Predictions of a model fitted to DFT for real and hypothetical materials (not first-principles results).

1. Lu6Mg6Ti2SiO21 (space group P-42_1m, tetragonal): ML-r2SCAN square of the maximum thickness-mode electromechanical coupling factor 0.7 %
2. Ti3Mn4FeNiP3O24 (space group Cmm2, orthorhombic): ML-r2SCAN+U and HSE06 square of the maximum thickness-mode electromechanical coupling factor 0.4 %
3. SrTiTeO6 (space group P312, trigonal): ML-r2SCAN square of the maximum thickness-mode electromechanical coupling factor 0.0 %
4. BeNi(SiO3)F2 (space group P6_3, hexagonal): ML-r2SCAN+U and HSE06 square of the maximum thickness-mode electromechanical coupling factor 0.2 %
5. gittinsite (CaZrSi2O7): ML-r2SCAN square of the maximum thickness-mode electromechanical coupling factor 2.8 %
6. CaNiF4 (space group I4_1md, tetragonal): ML-r2SCAN+U and HSE06 square of the maximum thickness-mode electromechanical coupling factor 0.2 %
7. Ag2HgGeSe2S2 (space group Fmm2, orthorhombic): ML-r2SCAN square of the maximum thickness-mode electromechanical coupling factor 1.4 %
8. LaAgTeSe (space group P21): ML-r2SCAN+rVV10 and r2SCAN square of the maximum thickness-mode electromechanical coupling factor 0.9 %
9. BaLaZnTaO6 (space group P1, triclinic): ML-r2SCAN square of the maximum thickness-mode electromechanical coupling factor 2.5 %
10. Li2NbO2N (space group Cmc2_1, orthorhombic): ML-r2SCAN square of the maximum thickness-mode electromechanical coupling factor 17.4 %
11. half-Heusler GdPdSb: ML-r2SCAN and HSE06 square of the maximum thickness-mode electromechanical coupling factor 0.5 %
12. Zr2ZnCdF12 (space group P-43n): ML-r2SCAN square of the maximum thickness-mode electromechanical coupling factor 0.3 %
13. MgGeN2 (space group Pna21): ML-r2SCAN square of the maximum thickness-mode electromechanical coupling factor 6.0 %
14. Ca2GaYO5 (space group Ima2, orthorhombic): ML-r2SCAN square of the maximum thickness-mode electromechanical coupling factor 1.8 %
15. cubic spinel CuIn5S8: ML-r2SCAN square of the maximum thickness-mode electromechanical coupling factor 0.0 %
16. HfZrIr2Sb2 (space group P-4m2): ML-r2SCAN+rVV10 and r2SCAN square of the maximum thickness-mode electromechanical coupling factor 0.2 %
17. BaSrHgSb2 (space group Cmc2_1, orthorhombic): ML-r2SCAN+rVV10 and r2SCAN square of the maximum thickness-mode electromechanical coupling factor 4.9 %
18. Sr2OS (space group Pmn2_1, orthorhombic): ML-r2SCAN+rVV10 and r2SCAN square of the maximum thickness-mode electromechanical coupling factor 4.5 %
19. ordered CdTe0.5Se0.5 (space group I-42d, tetragonal): ML-r2SCAN square of the maximum thickness-mode electromechanical coupling factor 0.4 %
20. Zr3Pd4In2Sb2 (space group I-42m): ML-r2SCAN square of the maximum thickness-mode electromechanical coupling factor 0.0 %
21. MgRh2GeO6 (space group R3, rhombohedral): ML-r2SCAN square of the maximum thickness-mode electromechanical coupling factor 0.7 %
22. CaTe3 (space group P-42_1m, tetragonal): ML-r2SCAN square of the maximum thickness-mode electromechanical coupling factor 0.3 %
23. BaSrMgSb2 (space group Cmc2_1, orthorhombic): ML-r2SCAN+rVV10 and r2SCAN square of the maximum thickness-mode electromechanical coupling factor 8.5 %
24. PVSi2O7 (space group C2, monoclinic): ML-r2SCAN+U and HSE06 square of the maximum thickness-mode electromechanical coupling factor 1.8 %